Properties predicted by machine learning for known or invented materials.

| crystal | symmetry | case | method | activation energy for migration [eV] |
|---|---|---|---|---|
| LaPdSb | F-43m, cubic | lanthanum diffusion via vacancies, path: the easiest | ML-r²SCAN on a learned potential's paths | 1.83 |
| Na2SnSe3 | Cc | Na migration by the interstitial mechanism, charge: 1, path: the easiest | ML-r²SCAN+rVV10 on a learned potential's paths | 0.19 |
| Ba3SnPtO13 | P-3, trigonal | tin diffusion via vacancies, ion charge: 2, path: the easiest | ML-HSE06 on a learned potential's paths | 1.94 |
| FeTa2O6 | Pbcn | O migration by the vacancy mechanism, charge: -2, path: the easiest | ML-r²SCAN+U on a learned potential's paths | 1.21 |
| Zn15Ge | P-6m2, hexagonal | zinc diffusion via vacancies, path: the easiest | ML-r²SCAN on a learned potential's paths | 0.28 |
| Zr3TiLa2 | P4mm, tetragonal | zirconium diffusion via vacancies, path: the easiest | ML-r²SCAN on a learned potential's paths | 0.66 |
| SrCuP | P6_3/mmc, hexagonal | strontium diffusion via vacancies, ion charge: 2, path: the easiest | ML-r²SCAN on a learned potential's paths | 1.42 |
| AuGaZrO4 | P-1, triclinic | oxygen diffusion via vacancies, ion charge: -2, path: the easiest | ML-HSE06 on a learned potential's paths | 1.08 |
| Y2Ge | Cmcm, orthorhombic | Ge_i migration, path: the easiest | ML-r²SCAN on a learned potential's paths | 1.03 |
| RbLiP2O6 | Fdd2, orthorhombic | oxygen diffusion via vacancies, ion charge: -2, path: the easiest | ML-r²SCAN on a learned potential's paths | 0.63 |
| Pt2SiP6 | P2_1/c, monoclinic | silicon diffusion via vacancies, path: the easiest | ML-r²SCAN on a learned potential's paths | 2.66 |
| BaLu2S4 | Pnma | S migration by the interstitial mechanism, path: the easiest | ML-HSE06 on a learned potential's paths | 0.42 |